At the ML-DFT (r2SCAN) level, Hf1 P8 Ta4 Ti3 (P6̄m2, hexagonal) shows an estimated band gap of 0.0 eV.
According to ML-r2SCAN+rVV10 with HSE06 band edges, the LiCl(100)/In₂O₃(110) interface has a valence offset (film less substrate) of -0.3 eV.